Estimated by a model fitted to DFT

{"formula": "Im-3m Nb(110) on I4/mcm W2B(001)", "xc": "ML-r²SCAN+rVV10", "work of interfacial separation [J/m²]": 5.7}
{"formula": "Cmce Ga(001) on C2/m In2Ge2O7(010)", "xc": "ML-r²SCAN+rVV10", "remark": "this method failed a lab check: work of separation", "work of interfacial separation [J/m²]": 1.5}
{"formula": "Rh(001) on PbWO4(001) (scheelite structure)", "xc": "ML-r²SCAN+rVV10", "remark": "this method failed a lab check: a work of adhesion's change between two substrates", "work of separation (WoS) [J/m²]": 1.2}
{"formula": "Cr₂O₃ (011̄2)/Rb₂S (111)", "xc": "ML-r²SCAN+rVV10", "work of interfacial separation [J/m²]": 0.5}
{"formula": "Nb₂₁S₈ (100)/PaN (100)", "xc": "ML-r²SCAN+rVV10", "work of interfacial separation [J/m²]": 3}
{"formula": "Be (0001) on B-terminated VB₂ (0001)", "xc": "ML-r²SCAN+rVV10", "remark": "this method has passed no lab check, and failed one on pairs that react", "work of separation (WoS) [J/m²]": 3.3}
{"formula": "CoAsS (010)/AgCuS (010)", "xc": "ML-r²SCAN+rVV10", "work of interfacial separation [J/m²]": 1.1}
{"formula": "HfMo₂ (110)/Th₃P₄ (110)", "xc": "ML-r²SCAN+rVV10", "remark": "this method failed a lab check: work of separation", "work of interfacial separation [J/m²]": 3.5}
{"formula": "I-42d MgGeP2(110) on I-42d CuGaS2(101)", "xc": "ML-r²SCAN+rVV10", "work of interfacial separation [J/m²]": 0.8}
{"formula": "SrGa₄ (101)/PaAs (100)", "xc": "ML-r²SCAN+rVV10", "work of interfacial separation [J/m²]": 1.4}
{"formula": "Fe₃Al (110)/AlInP₂ (100) [zincblende (110)]", "xc": "ML-r²SCAN+rVV10", "remark": "this method failed a lab check: work of separation", "work of interfacial separation [J/m²]": 2.3}
{"formula": "VB (010)/FeB (110)", "xc": "ML-r²SCAN+rVV10", "work of interfacial separation [J/m²]": 5}
{"formula": "CoSi₂ (110)/MgAg (110)", "xc": "ML-r²SCAN+rVV10", "work of interfacial separation [J/m²]": 2.3}
{"formula": "Al (100)/YIr₂ (111)", "xc": "ML-r²SCAN+rVV10", "work of interfacial separation [J/m²]": 3.9}
{"formula": "ScB₂ (101̄1)/BaBiO₃ (111)", "xc": "ML-r²SCAN+rVV10", "remark": "this method failed a lab check: work of separation", "work of interfacial separation [J/m²]": 4.2}
{"formula": "Ti₈C₅ (011̄2)/Ge (100)", "xc": "ML-r²SCAN+rVV10", "remark": "this method failed a lab check: work of separation", "work of interfacial separation [J/m²]": 2.6}
{"formula": "Sr₃SiO (010)/KI (100)", "xc": "ML-r²SCAN+rVV10", "work of interfacial separation [J/m²]": 0.5}
{"formula": "Ga (010) on RuB₂ (110)", "xc": "ML-r²SCAN+rVV10", "remark": "this method has passed no lab check, and failed one on pairs that react", "work of separation (WoS) [J/m²]": 2.4}
{"formula": "TaC (100)/Zr₃AlN (010)", "xc": "ML-r²SCAN+rVV10", "work of interfacial separation [J/m²]": 3.5}
{"formula": "Pm-3m RuAl(100) on P63/mmc Zr(10-11)", "xc": "ML-r²SCAN+rVV10", "work of interfacial separation [J/m²]": 6.1}
{"formula": "P42/mnm MgF2(100) on Pnma Ca2Si(001)", "xc": "ML-r²SCAN+rVV10", "work of interfacial separation [J/m²]": 0.8}
{"formula": "NbGe₂ (0001)/InP (111)A", "xc": "ML-r²SCAN+rVV10", "remark": "this method failed a lab check: work of separation", "work of interfacial separation [J/m²]": 1.7}
{"formula": "PtCoO₂ (0001)/Pd (110)", "xc": "ML-r²SCAN+rVV10", "work of interfacial separation [J/m²]": 4.4}
{"formula": "CuPd (110) on W-terminated WC (0001)", "xc": "ML-r²SCAN+rVV10", "remark": "this method has passed no lab check, and failed one on pairs that react", "work of separation (WoS) [J/m²]": 4.6}